Surrogate-model predictions

When a Ti3AlC2(0001)/cubic BN(111)B junction is calculated with ML-predicted r2SCAN+rVV10 (remark: this method failed a lab check: work of separation), the work per unit area to separate the interface into two free surfaces is 4 J m⁻².

When a B13C2(0001)/Sr3P2O8(0001) junction is calculated with ML-predicted r2SCAN+rVV10 (remark: this method failed a lab check: work of separation), the work per unit area to separate the interface into two free surfaces is 1.1 J m⁻².

We ran ML-predicted r2SCAN+rVV10 on Pm-3m MgAg(100) on P6/mmm LaZn5(11-21) and found that its work per unit area to separate the interface into two free surfaces is 2 J m⁻².

We ran ML-predicted r2SCAN+rVV10 on a MoP(0001)/BaMg2Sb2(10-11) junction (remark: this method failed a lab check: work of separation) and found that its work per unit area to separate the interface into two free surfaces is 1.9 J m⁻².

When a CdAs2(110)/Bi2MgO6(101) junction is calculated with ML-predicted r2SCAN+rVV10, the work per unit area to separate the interface into two free surfaces is 2.4 J m⁻².

We ran ML-predicted r2SCAN+rVV10 on Zn(0001)/PtSi(111) (remark: this method has passed no lab check, and failed one on pairs that react) and found that its reversible work per unit area to separate the interface into two free surfaces is 1.8 J m⁻².

When Pnma NdRhO3(001) on Amm2 BaTiO3(010) is calculated with ML-predicted r2SCAN+rVV10, the work per unit area to separate the interface into two free surfaces is 2.6 J m⁻².

We ran ML-predicted r2SCAN+rVV10 on a RhSi(100)/ScPdSb(110) junction (remark: this method failed a lab check: work of separation) and found that its work per unit area to separate the interface into two free surfaces is 2.2 J m⁻².